{"formula": "ZnSnO3", "sg": "R-3, no. 148", "case": "temperature: 300 K", "xc": "ML-r2SCAN meta-GGA", "percentage contribution of tunneling to thermal conductivity": 4.7}
{"formula": "YIn3Al2", "sg": "P-3m1, no. 164", "xc": "ML-r2SCAN meta-GGA", "remark": "probably metallic, and in good metals electrons carry most of the heat", "minimum phonon thermal conductivity [W/m-K]": 0.593}
{"formula": "Ti7Ge6", "sg": "P1, no. 1", "xc": "ML-r2SCAN meta-GGA", "ρ_0λ product [×10⁻¹⁶ Ω m²]": 29.2}
{"formula": "Ba6AuN", "sg": "C2/m", "xc": "ML-r2SCAN+rVV10", "ρ_0λ product [×10⁻¹⁶ Ω m²]": 52.9}
{"formula": "Li3Tb2ZnSbO8", "sg": "P2_1, no. 4", "xc": "ML-r2SCAN meta-GGA", "density-of-states mass m_d* for holes [m0]": 5.7}
{"formula": "LiWN2", "sg": "R3m, no. 160", "case": "V_N[0] center", "xc": "ML-r2SCAN meta-GGA", "change in total cell magnetization due to one vacancy [μ_B]": -0.004}
{"formula": "DyBS3", "sg": "Pna2_1, no. 33", "xc": "ML-r2SCAN shifted to the HSE06 gap", "double refraction for 589 nm light": 0.113}
{"formula": "K2TeONCl5", "sg": "Pnma", "xc": "ML-r2SCAN shifted to the HSE06 gap", "long-wavelength birefringence": 0.176}
{"formula": "BaTiGeO5", "sg": "C2/c, no. 15", "xc": "ML-r2SCAN meta-GGA", "intensity of the strongest IR band [km/mol]": 2237}
{"formula": "Pb3Se2I2", "sg": "C2/m, no. 12", "xc": "ML-r2SCAN+rVV10 shifted to the HSE06 gap", "refractive index extrapolated to infinite wavelength": 3.03}
{"formula": "Sr4Lu5BeIO16", "sg": "P4_2/nnm, no. 134", "xc": "ML-r2SCAN + SOC", "k-linear spin-splitting coefficient of the valence band [eV Å]": 0.0000}
{"formula": "Sc2BaNi4Ge4", "sg": "Immm, no. 71", "xc": "ML-r2SCAN meta-GGA", "unscreened plasma energy of the conduction electrons [eV]": 2.81}